Surrogate-model predictions

Task: estimate the surrogate HSE06 result for S on O's site next to Y on Hf's site in polar orthorhombic HfO2 [Pca21] (remark: shallow levels aren't counted).
Answer: ε(+1/-1) above the valence band maximum 2.22 eV

Task: estimate the estimated HSE06 result for a complex of a Si_Ga substitution and a V_N vacancy in wurtzite GaN [P63mc] (remark: shallow levels aren't counted).
Answer: +1/0 charge-state transition energy above the VBM 2.63 eV

Q: What does ML-estimated HSE06 give for S substituting for O with a single Hf atom replacing Al as its nearest neighbour in θ-Al2O3 (remark: shallow levels aren't counted)?
A: The ε(+3/+1) − E_V is 0.79 eV.